Task: estimate the ML-DFT-r2SCAN result for TeO3 in P-1.
Answer: mean lattice thermal conductivity with one isotope of each element at 300 K by the Boltzmann equation in r2SCAN 32 W/(m K)

Task: estimate the ML-DFT-r2SCAN result for the ScTaSi2O8 (001) surface in I-4m2.
Answer: ionization energy 7.8 eV

Task: estimate the ML-HSE06 with spin–orbit coupling result for the Ga0.1875Al0.8125As/ZnTe0.5625S0.4375 interface, coherently strained to (110)-oriented In0.3125Ga0.6875As (remark: this method failed a lab check).
Answer: electron barrier from the first layer into the second 0.0 eV

Q: What does ML-DFT-r2SCAN give for the β-Ga2O3(100)/ZrIr3 interface?
A: The interface energy is 0.4 J/m².

Task: estimate the ML model of a dielectric-dependent hybrid with spin–orbit coupling result for the β-Ga2O3/β-In0.5Al1.5O3 interface, coherently strained to (−201)-oriented β-In0.25Ga1.75O3 (remark: this method failed a lab check).
Answer: electron barrier from the first layer into the second 1.1 eV

Task: estimate the ML-DFT-r2SCAN result for AcNiC2 in Cc.
Answer: plasma frequency 2.4 eV

Task: estimate the ML-r2SCAN+rVV10 result for amorphous Sb21Se46Te33 (remark: a learned potential made the glass).
Answer: Young's modulus 19 GPa

Q: What does ML-r2SCAN with HSE06's shift give for amorphous Sn44Co40B8Si8 oxide (remark: a learned potential made the glass; this method failed a lab check)?
A: The predicted Tauc gap is 3.1 eV.

Q: What does ML-r2SCAN+rVV10 with HSE06 band edges give for the LaCuO2(01-12)/cubic CuI(110) interface, fit 2?
A: The valence offset (film less substrate) is -0.9 eV.

Task: estimate the ML-DFT-r2SCAN result for the (100) surface of KGdMo2O8 in Pbcn.
Answer: ionization energy 6.3 eV

Task: estimate the ML-r2SCAN+U result for SbHPO3·2H2O in P212121.
Answer: shear modulus 11 GPa

Task: estimate the ML-DFT-r2SCAN result for the In5Al7N7 (100) surface in Pca21.
Answer: work function 4.0 eV

Task: estimate the ML-r2SCAN+rVV10 result for Rb3Na2Y5Si5S20 in P-42m (remark: without LO-TO splitting).
Answer: highest zone-center phonon 604 cm⁻¹

Q: What does ML-DFT-r2SCAN give for Cr solute in Cu at 850 K?
A: The free energy of segregation to grain boundaries is -0.3 eV.

Q: What does ML-r2SCAN+rVV10 with HSE06 band edges give for CsBr(110) covered by Mo3Si(111) (remark: this method failed a lab check)?
A: The electron barrier is 1.6 eV.

Task: estimate the ML-r2SCAN+rVV10 result for Fm-3m Cu(111) on P41212 SeO2(110) (remark: this method failed a lab check).
Answer: work of separation 0.9 J/m²